Machine-learning estimates, not calculations

Task: estimate the surrogate r²SCAN+rVV10 result for a CaNb₂O₆ (100)/CaPtF₆ (011̄2) stack.
Answer: separation work 0.8 J/m2